{"compound": "SrPtO3", "space_group": "R-3", "method": "ML-HSE", "predicted bandgap [eV]": 3.53}
{"compound": "ScAlTe3", "space_group": "C2/m", "method": "ML-HSE", "predicted bandgap [eV]": 1.10}
{"compound": "LiCuSc2S4", "space_group": "Pm", "method": "an ML model of an optimally tuned hybrid with spin-orbit coupling", "predicted bandgap [eV]": 2.20}
{"compound": "Na4SrBi2", "space_group": "I41/amd", "method": "ML-G0W0 with spin-orbit coupling", "predicted bandgap [eV]": 0.61}
{"compound": "PbCdF4", "space_group": "Pnma", "method": "ML-HSE", "predicted bandgap [eV]": 5.19}
{"compound": "TlLa2IO8", "space_group": "C2/m", "method": "ML-HSE", "predicted bandgap [eV]": 3.07}
{"compound": "TiCu2Si3P4O20", "space_group": "P42/nmc", "method": "ML-HSE", "predicted bandgap [eV]": 3.84}
{"compound": "HgCrSeO6", "space_group": "C2", "method": "ML-HSEsol", "predicted bandgap [eV]": 2.43}
{"compound": "Mg7Ga8CaSe12S8", "space_group": "P-1", "method": "ML-HSE06+D3", "predicted bandgap [eV]": 2.58}
{"compound": "LaY2Os3O12", "space_group": "Cm", "method": "ML-HSE", "predicted bandgap [eV]": 1.56}
{"compound": "Sr3Pu4Se9", "space_group": "Cc", "method": "ML-HSE", "predicted bandgap [eV]": 1.69}
{"compound": "Ba3BiCa4O12", "space_group": "Im-3m", "method": "ML-HSE", "predicted bandgap [eV]": 0.00}
{"compound": "Cs2LiAgTe2", "space_group": "Pccm", "method": "ML-HSE06+D3", "predicted bandgap [eV]": 2.34}
{"compound": "La4MgSn8Pt7", "space_group": "C2", "method": "ML-HSE", "predicted bandgap [eV]": 0.00}
{"compound": "CsK2TlCl4", "space_group": "P42/nnm", "method": "ML-HSE", "predicted bandgap [eV]": 4.49}
{"compound": "GdZrAt2ICl", "space_group": "Pmmm", "method": "ML-HSE", "predicted bandgap [eV]": 0.62}
{"compound": "HfSnO4", "space_group": "Cmmm", "method": "ML-evGW0", "predicted bandgap [eV]": 4.92}
{"compound": "C3H7SrNO6", "space_group": "P63mc", "method": "ML-HSE", "predicted bandgap [eV]": 6.46}
{"compound": "MoOCl4", "space_group": "P42/m", "method": "ML-HSE", "predicted bandgap [eV]": 2.59}
{"compound": "BaIrO4", "space_group": "P-1", "method": "ML-HSE", "predicted bandgap [eV]": 1.98}
{"compound": "K2LaPuO6", "space_group": "Fm-3m", "method": "ML-HSE", "predicted bandgap [eV]": 3.33}
{"compound": "Na3Ni3Hg21As25P24", "space_group": "P1", "method": "ML-HSE", "predicted bandgap [eV]": 0.06}
{"compound": "Ca2YNbO6", "space_group": "P21/c", "method": "ML-GW (G₀W₀@r2SCAN)", "predicted bandgap [eV]": 5.61}
{"compound": "CsAsSe2", "space_group": "Pbca", "method": "ML-HSE", "predicted bandgap [eV]": 2.02}
{"compound": "Ge4O3S5", "space_group": "P2", "method": "ML-HSE", "predicted bandgap [eV]": 3.66}
{"compound": "La2Ti3O9", "space_group": "P63/m", "method": "ML-HSE", "predicted bandgap [eV]": 5.01}
{"compound": "C10H7CuN7O", "space_group": "P-1", "method": "ML-HSE", "predicted bandgap [eV]": 3.42}
{"compound": "GaAl2P3", "space_group": "Cmc21", "method": "ML-G0W0 with spin-orbit coupling", "predicted bandgap [eV]": 2.70}
{"compound": "Mo2Be2SiC4", "space_group": "P3m1", "method": "ML-HSE", "predicted bandgap [eV]": 0.00}
{"compound": "Sr2Zn2Al", "space_group": "P-1", "method": "ML-HSE", "predicted bandgap [eV]": 0.00}
{"compound": "Cd2Ta2O7", "space_group": "C2/c", "method": "ML-GW (G₀W₀@r2SCAN)", "predicted bandgap [eV]": 5.06}
{"compound": "Hf3Mn2Cr5Ag5S20", "space_group": "R3m", "method": "ML-HSE", "predicted bandgap [eV]": 0.05}